Machine-learning estimates, not calculations

ML-predicted HSE06 gives a vacancy of C next to interstitial Ni in 3C-SiC (remark: shallow levels aren't counted) a position of the +1/0 level above the VBM of 1.61 eV.
estimated HSE06 predicts that Al replacing a Si atom paired with a Mn atom at an interstitial site in beta-Si3N4 (remark: shallow levels aren't counted) has a transition level above valence band (+1/0) of 2.44 eV.
estimated HSE06 predicts that Cl on O's site next to Cu on Zr's site in monoclinic ZrO2 (remark: shallow levels aren't counted) has a +1/0 charge-state transition energy above the VBM of 0.81 eV.
ML-HSE06 predicts that I on O's site next to interstitial Mn in HfO2 in Pca21 (remark: shallow levels aren't counted) has a ε(+4/+3) − E_V of 2 eV.
surrogate HSE06 gives Ti replacing a Ga atom paired with a Co_i interstitial in wurtzite GaN a binding energy associated with Ti_Ga(0) + Co_i(+1) → Ti_Ga–Co_i(+1) of 0.41 eV.
ML-estimated HSE06 predicts that one F atom in an interstitial position and a single Nb atom replacing B on neighbouring sites in c-BN (remark: shallow levels aren't counted) has a +1/0 level relative to the VBM of 3.44 eV.
surrogate HSE06 predicts that a nitrogen atom occupying an oxygen site next to a Cl_i interstitial in wurtzite ZnO in P63mc has a binding energy at E_F = mid-gap of 1 eV.
ML-HSE06 gives a complex of Sn on the Si sublattice and the Li-on-Si substitution at nearest-neighbour separation in α-quartz SiO2 in P3221 (remark: shallow levels aren't counted) a ε(-2/-3) − E_V of 4.32 eV.
estimated HSE06 predicts that a Na atom occupying a Zr site paired with a Zr atom occupying a Hf site in Hf0.5Zr0.5O2 in hafnia's polar orthorhombic form, with Hf and Zr in alternate (001) planes has a binding energy (positive if they attract) (Na_Zr(-3) + Zr_Hf(0) → Na_Zr–Zr_Hf(-3)) of 0.13 eV.
ML-estimated HSE06 predicts that a single Cu atom replacing Al paired with an extra Cl atom between lattice sites at nearest-neighbour distance in α-Al2O3 (remark: shallow levels aren't counted) has a E(-1/-2) − E_VBM of 4.4 eV.
ML-predicted HSE06 gives migration of interstitial germanium in InP in F-43m (zinc-blende, charge +4) a diffusion barrier of 2.05 eV.
ML-HSE06 predicts that the Au_Si substitutional defect as a nearest neighbour of P at a site normally held by Ge in zinc-blende SiGe in F-43m (an ordered alloy) has a binding energy (positive if they attract) (Au_Si(-1) + P_Ge(+1) → Au_Si–P_Ge(0)) of 0.89 eV.
ML-estimated HSE06 predicts that Lu substituting for Hf paired with interstitial C in hafnon, HfSiO4 (remark: shallow levels aren't counted) has an energy of the 0/-1 transition above the valence band top of 3.89 eV.
ML-HSE06 predicts that K substituting for Zn paired with a Na atom occupying a Zn site in sphalerite ZnSe has an energy lowering upon pairing, K_Zn(-1) + Na_Zn(-1) → K_Zn–Na_Zn(-2) of -0.3 eV.
surrogate HSE06 gives substitutional Mg on the B site adjacent to Cl substituting for As in cubic BAs in F-43m a binding energy with the Fermi level at the conduction band's bottom of 1.22 eV.
estimated r2SCAN gives interstitially diffusing Pd in charge state +2 in ZnS in F-43m (zinc-blende) a migration barrier of 0.77 eV.
estimated HSE06 gives Sn occupying one O site as a nearest neighbour of Mg substituting for Sn in rutile SnO2 in P42/mnm a neutral complex dissociation energy of 5.19 eV.
surrogate HSE06 predicts that S occupying one O site next to La substituting for Ga in monoclinic Ga2O3 has a reaction energy gain for La_Ga(0) + S_O(0) → La_Ga–S_O(0) of -0.24 eV.
surrogate HSE06 predicts that Ag substituting for Al next to Si replacing an Al atom in wurtzite AlN has a binding energy evaluated at mid-gap of 1.21 eV.
ML-r2SCAN predicts that the +1 state of interstitial H in ZnTe (zinc-blende) has a rate-limiting migration barrier of 0.46 eV.
ML-estimated HSE06 predicts that the V_Ti-C_i complex in tetragonal SrTiO3 has a complex binding energy, v_Ti(-2) + C_i(+4) → v_Ti–C_i(+2) of 2.97 eV.
surrogate HSE06 gives a complex of N replacing a C atom and an O_C substitution in diamond a binding energy for all-neutral constituents of 3.74 eV.
ML-HSE06 predicts that Ge in place of one La atom paired with Sc substituting for La in hexagonal La2O3 has a binding energy (positive if they attract) (Fermi level at mid-gap) of 0.32 eV.
estimated HSE06 predicts that Ba on Ti's site next to F on O's site in rutile TiO2 (remark: shallow levels aren't counted) has a transition level for +2/+1 relative to the VBM of 0.34 eV.